Surrogate-model predictions

a film of CuAu$_3$(110) [Pm$\bar{3}$m] on Bi$_2$MgO$_6$(110) [P4$_2$/mnm] was studied in estimated r2SCAN+rVV10 (remark: this method failed a lab check: work of separation), where its separation work equals 1.99 J/m^2.
Zn(0001) on GaN(10−10) (wurtzite structure) was studied in estimated r2SCAN+rVV10 (remark: this method failed its lab check), where its ideal work of separation (W$_{sep}$) equals 1.32 J/m^2.
a film of CdSiAs$_2$(101) [I$\bar{4}$2d] on NaH(100) [Fm$\bar{3}$m] was studied in estimated r2SCAN+rVV10, where its separation work equals 0.3 J/m^2.
Within estimated r2SCAN+rVV10, a film of BaNbO$_3$(100) [Pm$\bar{3}$m] on PtGe$_2$(101) [Pnnm] is found to have a separation work of 1.56 J/m^2.
Within estimated r2SCAN+rVV10, a film of Nb$_5$Te$_4$(110) [I4/m] on GdGaO$_3$(100) [Pnma] (remark: this method failed a lab check: work of separation) is found to have a separation work of 0.87 J/m^2.
Within estimated r2SCAN+rVV10, a film of Pd(111) [Fm$\bar{3}$m] on ZrN(100) [Fm$\bar{3}$m] is found to have a separation work of 3.5 J/m^2.
a film of Th(111) [Fm$\bar{3}$m] on ZrW$_2$(110) [Fd$\bar{3}$m] was studied in estimated r2SCAN+rVV10, where its separation work equals 3.45 J/m^2.
Within estimated r2SCAN+rVV10, a film of CoSi(110) [P2$_1$3] on Ti$_5$Te$_4$(110) [I4/m] is found to have a separation work of 1.21 J/m^2.
Within estimated r2SCAN+rVV10, a film of SnTe(100) [Fm$\bar{3}$m] on GaAs(100) [F$\bar{4}$3m] is found to have a separation work of 0.68 J/m^2.
Within estimated r2SCAN+rVV10, a film of TaO$_2$(100) [P4$_2$/mnm] on NbO(100) [Pm$\bar{3}$m] is found to have a separation work of 2.22 J/m^2.
Ta-terminated TaN(0001) (tungsten carbide structure) with a Mo(110) overlayer was studied in estimated r2SCAN+rVV10 (remark: this method has passed no lab check, and failed one on pairs that react), where its ideal work of separation (W$_{sep}$) equals 6.48 J/m^2.
Pm-3m LaPd3(100) on P63/mcm Y5Ge3(10-10) was studied in estimated r2SCAN+rVV10, where its separation work equals 3.48 J/m^2.